ML estimates for possibly hypothetical materials (not calculations):

InN/In0.25Ga0.75N on AlN(0001); ML-HSE06 with spin–orbit coupling (remark: this method failed a lab check); electron barrier from InN into In0.25Ga0.75N: 0.68 eV
MgS1−xSex (x = 0.6875)/InP heterojunction, pseudomorphic on AlP0.125Sb0.875(110); ML-HSE06 with spin–orbit coupling (remark: this method failed a lab check); electron barrier from MgS0.3125Se0.6875 into InP: -0.86 eV
InP/Al0.75Ga0.25As0.5625Sb0.4375 heterojunction, pseudomorphic on InP(001); ML-HSE06 with spin–orbit coupling (remark: this method failed a lab check); electron barrier from InP into Al0.75Ga0.25As0.5625Sb0.4375: 0.67 eV
In0.0625Ga0.9375As0.625Sb0.375/GaAs heterojunction, pseudomorphic on GaAs(001); ML-HSE06 with spin–orbit coupling (remark: this method failed a lab check); electron barrier from In0.0625Ga0.9375As0.625Sb0.375 into GaAs: -0.06 eV
Al0.8125Ga0.1875As0.75Sb0.25/In0.125Al0.875P on GaAs(001); ML-HSE06 with spin–orbit coupling (remark: this method failed a lab check); electron barrier from Al0.8125Ga0.1875As0.75Sb0.25 into In0.125Al0.875P: -0.36 eV
Si0.90625Ge0.09375/Sn on Si0.75Ge0.25(110); ML-HSE06 with spin–orbit coupling (remark: this method failed a lab check); electron barrier from Si0.90625Ge0.09375 into Sn: -0.08 eV
In0.1875Ga0.8125As0.5P0.5/ZnSe on GaAs(001); ML-HSE06 with spin–orbit coupling (remark: this method failed a lab check); electron barrier from In0.1875Ga0.8125As0.5P0.5 into ZnSe: 0.03 eV
ZnxCd1−xS (x = 0.125)/AlAs1−xSbx (x = 0.8125) heterojunction, pseudomorphic on Al0.9375Ga0.0625As(110); ML-HSE06 with spin–orbit coupling (remark: this method failed a lab check); electron barrier from Zn0.125Cd0.875S into AlAs0.1875Sb0.8125: 0.45 eV
GaN/In0.1875Al0.125Ga0.6875N on InN(0001); ML-HSE06 with spin–orbit coupling (remark: this method failed a lab check); electron barrier from GaN into In0.1875Al0.125Ga0.6875N: -0.10 eV
GaAs/AlAs1−xSbx (x = 0.3125) heterojunction, pseudomorphic on GaAs0.3125P0.6875(001); ML-HSE06 with spin–orbit coupling (remark: this method failed a lab check); electron barrier from GaAs into AlAs0.6875Sb0.3125: -0.44 eV
Al0.0625Ga0.9375As0.1875Sb0.8125/ZnS1−xSex (x = 0.625) heterojunction, pseudomorphic on GaAs(001); ML-HSE06 with spin–orbit coupling (remark: this method failed a lab check); electron barrier from Al0.0625Ga0.9375As0.1875Sb0.8125 into ZnS0.375Se0.625: -0.04 eV
GaAs1−xPx (x = 0.8125)/AlAs1−xPx (x = 0.9375) heterojunction, pseudomorphic on GaP(001); ML-HSE06 with spin–orbit coupling (remark: this method failed a lab check); electron barrier from GaAs0.1875P0.8125 into AlAs0.0625P0.9375: -0.62 eV
ZnSe/AlAs0.75P0.125Sb0.125 heterojunction, pseudomorphic on Ge(110); ML-HSE06 with spin–orbit coupling (remark: this method failed a lab check); electron barrier from ZnSe into AlAs0.75P0.125Sb0.125: 0.08 eV
In0.75Al0.25As/InAs0.0625P0.9375 on GaSb(001); ML-HSE06 with spin–orbit coupling (remark: this method failed a lab check); electron barrier from In0.75Al0.25As into InAs0.0625P0.9375: 0.12 eV
AlAs/AlxGa1−xSb (x = 0.5) heterojunction, pseudomorphic on In0.25Al0.75Sb(001); ML-HSE06 with spin–orbit coupling (remark: this method failed a lab check); electron barrier from AlAs into Al0.5Ga0.5Sb: 0.61 eV
InxGa1−xAs (x = 0.5625)/Hg0.25Zn0.25Cd0.0625Mg0.4375Se heterojunction, pseudomorphic on InP(001); ML-HSE06 with spin–orbit coupling (remark: this method failed a lab check); electron barrier from In0.5625Ga0.4375As into Hg0.25Zn0.25Cd0.0625Mg0.4375Se: 0.29 eV
In0.5625Ga0.4375As0.9375P0.0625/AlxGa1−xP (x = 0.25) heterojunction, pseudomorphic on AlP(110); ML-HSE06 with spin–orbit coupling (remark: this method failed a lab check); electron barrier from In0.5625Ga0.4375As0.9375P0.0625 into Al0.25Ga0.75P: 0.64 eV
In0.75Ga0.25As0.8125Sb0.1875/InAs0.9375Sb0.0625 on AlAs0.0625Sb0.9375(001); ML-HSE06 with spin–orbit coupling (remark: this method failed a lab check); electron barrier from In0.75Ga0.25As0.8125Sb0.1875 into InAs0.9375Sb0.0625: -0.05 eV
Si0.90625Ge0.09375/Si0.3125Ge0.6875 on GaAs(110); ML-HSE06 with spin–orbit coupling (remark: this method failed a lab check); electron barrier from Si0.90625Ge0.09375 into Si0.3125Ge0.6875: 0.37 eV
AlxGa1−xSb (x = 0.875)/In0.125Ga0.875As0.4375Sb0.5625 heterojunction, pseudomorphic on GaSb(001); ML-HSE06 with spin–orbit coupling (remark: this method failed a lab check); electron barrier from Al0.875Ga0.125Sb into In0.125Ga0.875As0.4375Sb0.5625: -0.90 eV
InAs1−xPx (x = 0.8125)/In0.5Al0.5As0.75Sb0.25 heterojunction, pseudomorphic on InP(001); ML-HSE06 with spin–orbit coupling (remark: this method failed a lab check); electron barrier from InAs0.1875P0.8125 into In0.5Al0.5As0.75Sb0.25: 0.38 eV
InAs1−xPx (x = 0.5)/InAs0.25P0.5Sb0.25 heterojunction, pseudomorphic on GaAs0.5Sb0.5(001); ML-HSE06 with spin–orbit coupling (remark: this method failed a lab check); electron barrier from InAs0.5P0.5 into InAs0.25P0.5Sb0.25: 0.06 eV
InP/InxAl1−xSb (x = 0.125) heterojunction, pseudomorphic on GaSb(001); ML-HSE06 with spin–orbit coupling (remark: this method failed a lab check); electron barrier from InP into In0.125Al0.875Sb: 0.97 eV
Si1−xGex (x = 0.75)/Si1−xGex (x = 0.5) heterojunction, pseudomorphic on Si(001); ML-HSE06 with spin–orbit coupling (remark: this method failed a lab check); electron barrier from Si0.25Ge0.75 into Si0.5Ge0.5: -0.10 eV
HgxCd1−xSe (x = 0.3125)/Hg0.1875Zn0.8125Se0.0625Te0.9375 heterojunction, pseudomorphic on Cd0.3125Mg0.6875Se0.5Te0.5(001); ML-HSE06 with spin–orbit coupling (remark: this method failed a lab check); electron barrier from Hg0.3125Cd0.6875Se into Hg0.1875Zn0.8125Se0.0625Te0.9375: 1.12 eV
CdTe/In0.0625Al0.9375As0.125Sb0.875 heterojunction, pseudomorphic on In0.75Al0.25As(001); ML-HSE06 with spin–orbit coupling (remark: this method failed a lab check); electron barrier from CdTe into In0.0625Al0.9375As0.125Sb0.875: 0.39 eV
In0.625Ga0.375As0.8125P0.1875/In0.5625Al0.3125Ga0.125P heterojunction, pseudomorphic on In0.625Al0.375As(001); ML-HSE06 with spin–orbit coupling (remark: this method failed a lab check); electron barrier from In0.625Ga0.375As0.8125P0.1875 into In0.5625Al0.3125Ga0.125P: 0.72 eV
In0.4375Ga0.5625As0.9375Sb0.0625/InxAl1−xAs (x = 0.9375) heterojunction, pseudomorphic on Ge(110); ML-HSE06 with spin–orbit coupling (remark: this method failed a lab check); electron barrier from In0.4375Ga0.5625As0.9375Sb0.0625 into In0.9375Al0.0625As: -0.20 eV
InxGa1−xP (x = 0.0625)/AlAs heterojunction, pseudomorphic on InP(001); ML-HSE06 with spin–orbit coupling (remark: this method failed a lab check); electron barrier from In0.0625Ga0.9375P into AlAs: 0.21 eV
ZnxCd1−xTe (x = 0.0625)/Hg0.375Cd0.625S0.25Te0.75 heterojunction, pseudomorphic on MgTe(001); ML-HSE06 with spin–orbit coupling (remark: this method failed a lab check); electron barrier from Zn0.0625Cd0.9375Te into Hg0.375Cd0.625S0.25Te0.75: -0.71 eV
In0.5625Ga0.4375As/In0.625Ga0.375As0.25P0.75 on GaSb(001); ML-HSE06 with spin–orbit coupling (remark: this method failed a lab check); electron barrier from In0.5625Ga0.4375As into In0.625Ga0.375As0.25P0.75: 0.33 eV
MgS0.4375Se0.3125Te0.25/InxAl1−xAs (x = 0.5) heterojunction, pseudomorphic on InAs(110); ML-HSE06 with spin–orbit coupling (remark: this method failed a lab check); electron barrier from MgS0.4375Se0.3125Te0.25 into In0.5Al0.5As: -0.71 eV